* Y₂Mg₄Co₂Pt in P2₁/c, monoclinic: ML-r2SCAN E_f -0.28 eV/atom
* NiCu2GeP4 in P21/c: ML-r2SCAN+rVV10 E_f -0.15 eV/atom
* Ba₂PtZn in Amm2, orthorhombic: ML-r2SCAN E_f -0.56 eV/atom
* Zr₄AuO₅ in P4₂/m, tetragonal: ML-r2SCAN E_f -2.84 eV/atom
* CsRbSm₂S₄ in Pmma, orthorhombic: ML-r2SCAN E_f -2.12 eV/atom
* Mg₃Ta₂N₄ in P2₁/m, monoclinic: ML-r2SCAN E_f -1.17 eV/atom
* BaPt₄Si₃ in P4/mmm, tetragonal: ML-r2SCAN+rVV10 E_f -0.78 eV/atom
* Ra4CuAsS3 in P4/nmm: ML-r2SCAN E_f -1.73 eV/atom
* LaYPt₂Ge₄ in P6₃/mmc, hexagonal: ML-r2SCAN E_f -0.95 eV/atom
* K₃Co₂H₉ in P6₃/mmc, hexagonal: ML-r2SCAN E_f -0.23 eV/atom
* Pd₅Ag₂Si₃ in P-1, triclinic: ML-r2SCAN E_f -0.43 eV/atom
* Ba3Ti2FeO9 in P-3m1: ML-r2SCAN E_f -2.99 eV/atom
* In2As2Te5 in P-3m1: ML-vdW-DF-cx E_f -0.11 eV/atom
* CaSr₂Ag₂ in Cmcm, orthorhombic: ML-r2SCAN E_f -0.21 eV/atom
* YGeBi in Imma: ML-r2SCAN+rVV10 E_f -0.60 eV/atom
* Ir2ZnIn in Fm-3m: ML-r2SCAN E_f -0.17 eV/atom
* V₅Mn₆Al in Immm, orthorhombic: ML-r2SCAN E_f -0.23 eV/atom
* CeGaBi₂ in C2/c, monoclinic: ML-r2SCAN E_f -0.57 eV/atom
* Lu2Ta6NiTe3O26 in C2/c: ML-r2SCAN+U+rVV10 E_f -2.67 eV/atom
* Li8Ni3Ti4O15 in Cc: ML-HSE06 E_f -2.44 eV/atom
* Ba2Eu6Bi5S in I-4: ML-r2SCAN+rVV10 E_f -1.36 eV/atom
* CdIr₂S₄ in R3, rhombohedral: ML-r2SCAN+rVV10 E_f -0.51 eV/atom
* V₂Rh₃As₂ in R3m, rhombohedral: ML-r2SCAN E_f -0.51 eV/atom
* Mg₂PdO₄ in P4₁22, tetragonal: ML-r2SCAN+rVV10 E_f -2.01 eV/atom
* MgAs₂ in C2/c, monoclinic: ML-r2SCAN E_f -0.36 eV/atom
* Zr15Sc5C19 in Pm-3m: ML-r2SCAN E_f -0.87 eV/atom
* VTe₂SeO₂ in I4/mmm, tetragonal: ML-r2SCAN+rVV10 E_f -1.08 eV/atom
* Mg₃GaAs₂Te₂ in P-3m1, trigonal: ML-r2SCAN E_f -0.68 eV/atom
* Hf2In8C in P4mm: ML-PBEsol E_f -0.15 eV/atom
* ZnH₂P₂O₇ in I-4m2, tetragonal: ML-r2SCAN E_f -1.91 eV/atom
* Zn12Cu7Ni8Ir in P4/nmm: ML-r2SCAN E_f -0.16 eV/atom
* CoAuCl6 in P-1: ML-r2SCAN+U+rVV10 E_f -0.56 eV/atom